Machine-learning estimates, not calculations

{"formula": "MgCu2(100)/K2S3(100)", "xc": "estimated r2SCAN+rVV10", "remark": "this method failed a lab check: work of separation", "work of separation (WoS) [J/m^2]": 1.6}
{"formula": "Ru(10-11)/LaOBr(001)", "xc": "estimated r2SCAN+rVV10", "remark": "this method failed a lab check: work of separation", "work of separation (WoS) [J/m^2]": 0.6}